Estimates, from a fitted model

# ML-estimated electrical resistivity [μΩ·cm]; ML-estimated heat of formation [eV/at.]; ML-estimated bulk modulus [GPa]; ML-estimated shear modulus [GPa]; ML-estimated θ_D [K]
Cr₂GeB = 66, -0.26, 185, 110, 565
PPt6 = 46, -0.17, 257, 50, 200
NdGa4 = 41, -0.51, 76, 37, 293
BaCu₂Mn₉ = 130, 0.00, 70, 46, 315
Rh₃Se₄ [C2/m] = 190, -0.44, 100, 44, 270
TbNi₃P = 75, -0.8, 144, 67, 352
CeIn4Co = 39, -0.36, 76, 38, 226
Tm₀.₉La₀.₁ = 90, -0.08, 44.0, 27, 183
CrNi₄SiB₂ = 75, -0.35, 217, 90, 474
Eu3.92Hg0.08Te7 = 300, -1.4, 43.1, 20, 169
Nb₃.₅Ge₀.₅ = 100, -0.17, 179, 71, 315
Hf₀.₂₄Ta₀.₇₆B₂ [P6/mmm] = 15, -0.75, 305, 230, 651
Ni₄Ta = 36, -0.27, 222, 90, 365
Rb0.97Ag0.03 = 19, 0.02, 2.62, 0.9, 60.5
CsNi2S2 = 190, -0.76, 34.3, 18, 198
Gd0.9Tm0.1 [P63/mmc] = 160, -0.10, 38.2, 23, 175
TiNbRuC = 54, -0.64, 243, 120, 495
Nb₄.₅₇V₀.₂Te₄ = 240, -0.46, 81, 43, 252
Eu5MnSn3 = 310, -0.73, 38.6, 24, 186
GdOsB₄ = 100, -0.61, 234, 160, 544
LaZr₂Al₉ = 32, -0.50, 92, 69, 485
EuPd₂Si₁.₉₆Ge₀.₀₄ = 46, -0.9, 113, 47, 270
NbTiGe = 58, -0.61, 153, 90, 415
Fe₃MnN = 150, -0.17, 158, 90, 423